Ti2Ga contact on InAlAs2(110) by ML-DFT (r2SCAN) => interface energy 0.51 J/m²
dicalcium nitride contact on aluminum nitride (000-1) by ML-DFT (r2SCAN) => interface energy 1.26 J/m²